Surrogate-model predictions

According to ML-predicted hybrid DFT (HSE06), Mo on Ga's site next to W on Ga's site in beta-Ga2O3 (space group C2/m) has an E_bind for neutral pair from neutral constituents (positive means attraction) of 0.16 eV.